ML-r²SCAN+rVV10 with HSE06 band edges gives orthorhombic CsS (010) on a TiO$_{2}$ (112) (I4$_{1}$/amd) substrate a VBO (film relative to the substrate) of 2.80 eV. ML-r²SCAN+rVV10 with HSE06 band edges gives Fm-3m SrF2(111) on Pnma Sr3SiO(010) a VBO (film relative to the substrate) of -7.23 eV. ML-r²SCAN+rVV10 with HSE06 band edges predicts that tetragonal MnO$_{2}$ (101) on a cubic SnTe (111) substrate has a VBO (film relative to the substrate) of -1.76 eV. ML-r²SCAN+rVV10 with HSE06 band edges predicts that monoclinic Cu$_{2}$SnS$_{3}$ (010) on an orthorhombic MgGeN$_{2}$ (100) substrate has a VBO (film relative to the substrate) of 1.66 eV. ML-r²SCAN+rVV10 with HSE06 band edges predicts that orthorhombic AlInN$_{2}$ (010) [wurtzite (10-10)] on an orthorhombic MgTi$_{2}$O$_{5}$ (001) substrate has a VBO (film relative to the substrate) of 1.61 eV. ML-r²SCAN+rVV10 with HSE06 band edges gives tetragonal ZnSiAs$_{2}$ (101) on a monoclinic As$_{2}$Se$_{3}$ (010) substrate a VBO (film relative to the substrate) of 0.60 eV. ML-r²SCAN+rVV10 with HSE06 band edges gives P63/mmc K3Bi(10-10) on R3m GaSe(0001) a VBO (film relative to the substrate) of 1.74 eV. ML-r²SCAN+rVV10 with HSE06 band edges gives monoclinic ZnWO$_{4}$ (111) on a rhombohedral InSe (0001) substrate a VBO (film relative to the substrate) of -2.71 eV. ML-r²SCAN+rVV10 with HSE06 band edges predicts that P-3m1 CaO2H2(0001) on Fm-3m ZrO2(111) has a VBO (film relative to the substrate) of 0.40 eV. ML-r²SCAN+rVV10 with HSE06 band edges predicts that P21/c HfO2(10-1) on Pmc21 AlInN2(100) [wurtzite (11-20)] has a VBO (film relative to the substrate) of -1.39 eV. ML-r²SCAN+rVV10 with HSE06 band edges gives trigonal CaSb$_{2}$O$_{6}$ (10$\bar{1}$1) on a rhombohedral Al$_{2}$O$_{3}$ (0001) substrate a VBO (film relative to the substrate) of -0.84 eV. ML-r²SCAN+rVV10 with HSE06 band edges gives orthorhombic CaTiO$_{3}$ (100) on a cubic Si (111) substrate a VBO (film relative to the substrate) of -3.26 eV. ML-r²SCAN+rVV10 with HSE06 band edges gives P42/mnm GeO2(110) on I41/amd Mg2NF(101) a VBO (film relative to the substrate) of -2.55 eV. ML-r²SCAN+rVV10 with HSE06 band edges predicts that orthorhombic Si$_{2}$N$_{2}$O (110) on a TiO$_{2}$ (101) (P4$_{2}$/mnm) substrate, coincidence cell 2 has a VBO (film relative to the substrate) of 0.37 eV. ML-r²SCAN+rVV10 with HSE06 band edges gives Pbcm TlF(001) on F-43m CdS(110) a VBO (film relative to the substrate) of -0.66 eV. ML-r²SCAN+rVV10 with HSE06 band edges predicts that cubic SiGe (110) on a hexagonal BN (0001) substrate has a VBO (film relative to the substrate) of 1.83 eV. ML-r²SCAN+rVV10 with HSE06 band edges gives tetragonal Ag$_{2}$BaGeS$_{4}$ (001) on a rhombohedral LaAlO$_{3}$ (01$\bar{1}$2) substrate, coincidence cell 3 a VBO (film relative to the substrate) of 1.63 eV. ML-r²SCAN+rVV10 with HSE06 band edges predicts that tetragonal SrO$_{2}$ (001) on a hexagonal BN (0001) substrate has a VBO (film relative to the substrate) of 0.72 eV. ML-r²SCAN+rVV10 with HSE06 band edges gives monoclinic HfZrO$_{4}$ (001) [ferroelectric hafnia (100)] on a monoclinic SrSiO$_{3}$ (10$\bar{1}$) substrate a VBO (film relative to the substrate) of 0.26 eV. ML-r²SCAN+rVV10 with HSE06 band edges gives cubic C (110) on an orthorhombic Ta$_{3}$N$_{5}$ (001) substrate a VBO (film relative to the substrate) of 0.43 eV. ML-r²SCAN+rVV10 with HSE06 band edges gives orthorhombic Sr$_{3}$P$_{4}$ (100) on a cubic Ge (111) substrate a VBO (film relative to the substrate) of -0.83 eV. ML-r²SCAN+rVV10 with HSE06 band edges predicts that tetragonal AlInAs$_{2}$ (100) [zincblende (110)] on a cubic GaSb (100) substrate, coincidence cell 2 has a VBO (film relative to the substrate) of -0.71 eV. ML-r²SCAN+rVV10 with HSE06 band edges gives scheelite CaWO$_{4}$ (001) on a tetragonal Ga$_{2}$AsP (100) [zincblende (110)] substrate, coincidence cell 2 a VBO (film relative to the substrate) of -3.97 eV. ML-r²SCAN+rVV10 with HSE06 band edges gives cubic ZnGa$_{2}$O$_{4}$ (111) on a half-Heusler VFeSb (110) substrate a VBO (film relative to the substrate) of -3.07 eV.